| Compound | Space group | System | Method | Remark | Result |
|---|---|---|---|---|---|
| Sr2Nb2O7 | Cmc21 | N on O's site, in the growth that favours it most | ML-r²SCAN with HSE06 band edges | further charges may be stable | formation energy for E$_F$ in the middle of the band gap 2.25 eV |
| amorphous Al58Zr29Si13 oxide | - | - | ML-r²SCAN+rVV10 | a learned potential made the glass | density (d) 3.82 g cm⁻³ |
| SrCaU2O8 | R-3m | - | ML-HSE06 | - | predicted band gap 3.62 eV |
| triclinic Al$_3$In$_2$Ga$_3$S$_{10}$ | P1 | - | ML-r²SCAN+rVV10 | - | predicted band gap 2.78 eV |
| tetragonal TeO$_2$(110)/rock-salt KF(100) heterostructure | - | - | ML-r²SCAN+rVV10 with HSE06 band edges | - | valence band offset (TeO$_2$ relative to KF) 2.16 eV |
| PbFCl-type BaHCl(001)/rhombohedral NiS(11$\bar{2}$0) | - | - | ML-r²SCAN+rVV10 | this method failed a lab check | ideal work of separation 0.35 J/m^2 |
| C18H9BiBrF2N3 | P-1 | - | ML-r²SCAN+rVV10 | - | predicted band gap 1.87 eV |
| amorphous Al$_{0.48}$La$_{0.23}$Sr$_{0.21}$Si$_{0.08}$O$_{0.957}$N$_{0.319}$ | - | - | ML-r²SCAN with HSE06's shift | a learned potential made the glass; this method failed a lab check | predicted Tauc bandgap E$_g$ 4.11 eV |
| Cd3TeS2 | Cmc21 | (110) surface | ML-r²SCAN+rVV10 | - | ionization potential 6.07 eV |
| cubic CdZn$_3$Se$_4$ | P$\bar{4}$3m | oxygen in an interstitial position (O$_{i}$), at the defect's most favorable μ limit | ML-r²SCAN with HSE06 band edges | further charges may be stable | formation energy for E$_F$ in the middle of the band gap 1.79 eV |
| Al0.5625Ga0.4375As/GaP0.6875Sb0.3125 on AlAs0.125P0.875(001) | - | - | ML-HSE06 + spin-orbit coupling | this method failed a lab check | valence band offset (Al$_{0.5625}$Ga$_{0.4375}$As relative to GaP$_{0.6875}$Sb$_{0.3125}$) -0.57 eV |
| tetragonal NiOs | P4/mmm | - | ML-r2SCAN | - | orientation-averaged linear expansion coefficient α(300 K) 8.0 ×10⁻⁶ K⁻¹ |